| compound | space group | case | theory | remark | result |
|---|---|---|---|---|---|
| hexagonal AgNa5P2 | P63/mmc, No. 194 | - | ML-DFT-r2SCAN | - | static permittivity 11.9 |
| rhombohedral CdGaSbSe | R3m, No. 160 | migration of the Cd interstitial, ion charge: 2, path: the easiest | ML-r2SCAN+rVV10 on a learned potential's paths | - | migration barrier 0.35 eV |
| Fd-3m MgAl2O4(110) on I4/mmm Bi2O2Se(101) | - | - | ML-r2SCAN+rVV10 with HSE06 band edges | - | valence offset (film less substrate) -2.34 eV |
| monoclinic Ca3Pt4Zn7 | C2/m, No. 12 | - | ML-DFT-r2SCAN | - | plasma frequency 4.14 eV |
| tetragonal HgIr8 | I4/mmm, No. 139 | (110) surface | ML-DFT-r2SCAN | - | surface energy 1.96 J/m2 |
| Hf5Mg3TiGe4Ir8 | P2/m | (11-1) surface | ML-DFT-r2SCAN | - | surface energy 1.84 J/m2 |
| BiNi3S4 | Pmn21 | (110) surface | ML-DFT-r2SCAN | - | work function 5.10 eV |
| AgCuIn2S4 | I-42m | Cu on In's site, in the growth that favours it most | ML-r2SCAN with HSE06 band edges | further charges may be stable | formation energy with Fermi level in mid gap 0.69 eV |
| monolayer h-BN on Sn(101) | - | - | ML-r2SCAN+rVV10 | - | unrelaxed work of separation 0.27 J/m² |
| NbRuSb | F-43m | Sn on Sb's site | ML-r2SCAN with HSE06 band edges | further charges may be stable | transition level above valence band (0/-1) 0.00 eV |
| Pnma NiSi(011) on I4/mcm CoSn2(110) | - | - | ML-r2SCAN+rVV10 | this method failed a lab check | work of separation 2.22 J/m² |
| Cu2MnSb | I4/mmm | (101) surface | ML-DFT-r2SCAN | - | work function 4.49 eV |
| amorphous Sn30Ta28In22Ge20 oxide | - | - | ML-r2SCAN+rVV10 | a learned potential made the glass | density 6.63 g/cm³ |
| monoclinic Ca2N3Ta | P2, No. 3 | - | ML-DFT-HSE06 | - | estimated band gap 3.05 eV |
| La(111) coating on Fe2P-structured Pd2Si(10−11) | - | - | ML-r2SCAN+rVV10 | this method failed a lab check | work of separation 2.95 J/m² |
| MgTe(10-10) deposited on SiS2(110) | - | - | ML-r2SCAN+rVV10 with HSE06 band edges | - | valence offset (film less substrate) 1.40 eV |
| cubic As28BiGa18K3 | I-43m, No. 217 | As vacancy, growth conditions giving the lowest defect formation energy | ML-r2SCAN with HSE06 band edges | further charges may be stable | formation energy with Fermi level in mid gap 1.71 eV |
| largely disordered AlTa/HfO2 gate stack, with 7 O/nm² at the interface | - | - | ML-DFT-r2SCAN | a learned potential made the glass | unrelaxed work of separation 2.83 J/m² |
| glassy Sr21.1Si11.1Ta7.6O56N4.2 | - | - | ML-DFT-HSE06 | a learned potential made the glass | estimated gap with tail states 4.63 eV |
| diamond(110)/Cu3Se2 interface | - | - | ML-DFT-r2SCAN | - | interface energy 4.22 J/m² |
| tetragonal Cu2MgS4Sn | I-42m, No. 121 | Cu-on-Sn antisite defect | ML-DFT-HSE06 | further charges may be stable | transition level above valence band (0/-1) 0.48 eV |
| glassy Si28.4B8.3Al2.8O35.1N25.4 | - | - | ML-r2SCAN with HSE06's shift | a learned potential made the glass; this method failed a lab check | estimated Tauc gap 5.27 eV |
| trigonal Cu8MgY3 | P3m1, No. 156 | (11-20) surface | ML-DFT-r2SCAN | - | surface energy 1.44 J/m2 |
| Cu(100) contact to monolayer MoSi2N4 | - | - | ML-r2SCAN+rVV10 with HSE06 band edges | this method failed a lab check | electron barrier 0.13 eV |